Formula & Theory & Remark & Result \\
\hline
non-crystalline silicon yttrium tantalum oxynitride (Si$_{0.62}$Y$_{0.27}$Ta$_{0.11}$O$_{1.303}$N$_{0.411}$) & ML-HSE06 & a learned potential made the glass & predicted band gap E$_{g}$ including band-tail states 4.17 eV \\
non-crystalline silicon tantalum oxynitride (Si$_{0.56}$Ta$_{0.44}$O$_{1.784}$N$_{0.29}$) & ML-HSE06 & a learned potential made the glass & predicted band gap E$_{g}$ including band-tail states 3.82 eV \\
amorphous As63Al37 oxide & ML-HSE06 & a learned potential made the glass & predicted band gap E$_{g}$ including band-tail states 4.71 eV \\
non-crystalline silicon aluminum oxynitride (Si$_{0.58}$Al$_{0.42}$O$_{0.895}$N$_{0.597}$) & ML-r²SCAN & a learned potential made the glass & predicted band gap E$_{g}$ including band-tail states 3.49 eV \\
non-crystalline S$_{0.6}$Sb$_{0.24}$Se$_{0.1}$Ga$_{0.06}$ & ML-HSE06 & a learned potential made the glass & predicted gap without tail states 1.81 eV \\
non-crystalline Te$_{0.48}$Se$_{0.25}$As$_{0.18}$Sb$_{0.09}$ & ML-HSE06 & a learned potential made the glass & predicted gap without tail states 1.41 eV \\
non-crystalline silicon tantalum oxynitride (Si$_{0.62}$Ta$_{0.38}$O$_{2.03}$N$_{0.107}$) & ML-HSE06 & a learned potential made the glass & predicted band gap E$_{g}$ including band-tail states 4.38 eV \\
non-crystalline Te$_{0.49}$As$_{0.35}$Si$_{0.16}$ & ML-HSE06 & a learned potential made the glass & predicted gap without tail states 1.56 eV \\